Surrogate-model predictions

A Mn–Fe defect pair (Mn_i–Fe_Al) in wurtzite aluminum nitride (space group P63mc, hexagonal) was studied in surrogate HSE06, where its pairing energy (energy released on pairing) for Fe_Al (q = 0) + Mn_i (q = +2) ⇌ (Fe_Al-Mn_i) (q = +2) equals 0.61 eV. Within surrogate HSE06, a Zn–Ba defect pair (Zn_In–Ba_In) in bixbyite indium(III) oxide is found to have a pairing energy (energy released on pairing) for Fermi energy at the conduction band edge of -0.11 eV. Within ML-HSE06, Te on N's site next to a vacancy of Si in Si2N2O (space group Cmc21) is found to have a pairing energy (energy released on pairing) for Te_N (q = +1) + V_Si (q = -3) ⇌ (Te_N-V_Si) (q = -2) of 5.12 eV. A N–Be defect pair (N_i–Be_Hf) in monoclinic hafnia (space group P21/c, monoclinic) was studied in estimated HSE06, where its pairing energy (energy released on pairing) for Fermi energy at the conduction band edge equals -0.75 eV. Within ML-estimated HSE06, a vacancy–Mg defect pair (V_Hf–Mg_Hf) in ordered Hf0.5Zr0.5O2 (space group Pc, monoclinic) (modeled as an ordered alloy) is found to have a pairing energy (energy released on pairing) for neutral defects of 1.62 eV. A Si–Sc defect pair (Si_Ge–Sc_Ge) in argutite (germania) was studied in ML-predicted HSE06, where its pairing energy (energy released on pairing) for neutral defects equals 0.26 eV. Within surrogate HSE06, an O–C defect pair (O_i–C_Mg) in magnesium oxide (space group Fm-3m, cubic) is found to have a pairing energy (energy released on pairing) for C_Mg (q = +2) + O_i (q = +1) ⇌ (C_Mg-O_i) (q = +3) of 0.68 eV. Cl on O's site next to Mg on Al's site in theta-Al2O3 (space group C2/m) was studied in surrogate HSE06, where its pairing energy (energy released on pairing) for neutral defects equals 6.88 eV. Within ML-predicted HSE06, a Ga–As defect pair (Ga_C–As_C) in cubic diamond (carbon) is found to have a pairing energy (energy released on pairing) for As_C (q = +1) + Ga_C (q = 0) ⇌ (As_C-Ga_C) (q = +1) of -0.23 eV. Within surrogate HSE06, a Zn–Sb defect pair (Zn_C–Sb_Si) in 3C-silicon carbide is found to have a pairing energy (energy released on pairing) for Sb_Si (q = +1) + Zn_C (q = +1) ⇌ (Sb_Si-Zn_C) (q = +2) of 0.01 eV. A Zr–Y defect pair (Zr_B–Y_B) in hexagonal boron nitride was studied in estimated HSE06, where its pairing energy (energy released on pairing) for Fermi energy at the valence band edge equals 0.28 eV. Ag on In's site next to Ag on In's site in CuAu-I ordered InGaAs2 (space group P-4m2) (an ordered alloy) was studied in surrogate HSE06, where its pairing energy (energy released on pairing) for Ag_In (q = -1) + Ag_In (q = 0) ⇌ (Ag_In-Ag_In) (q = -1) equals 0.18 eV.